| formula | space group | case | functional | remark | result |
|---|---|---|---|---|---|
| Be2B3N5 | P63/mmc | (0001) surface | ML-r²SCAN | - | r²SCAN ΔE_ads(H) 0.96 eV |
| MgCd2ZnS4 | Pc | Cd diffusion via vacancies, ion charge: 2, path: the easiest | ML-r2SCAN on a learned potential's paths | - | migration energy 0.92 eV |
| CaAgInSe3 | Cm | - | ML-r2SCAN+rVV10 | without LO-TO splitting | highest Γ-point phonon frequency 248 cm-1 |
| C5H13WO7 | P2_1 | - | ML-r2SCAN+rVV10 | - | CBM effective mass 18.3 m0 |